# Values estimated by a neural network for possibly hypothetical materials

ML-r2SCAN+SOC run on NaHCl2 (R-3m) finished: spin-splitting parameter α of the conduction band = 0.0000 eV Å